Ta2Nb6V (Cmmm) by ML-DFT-r2SCAN -> DOS at the Fermi level 1.2 per eV per atom
monoclinic Sr₃Sc₂TaN₆ (#12) by ML-DFT-r2SCAN -> reflectance at 650 nm 22 %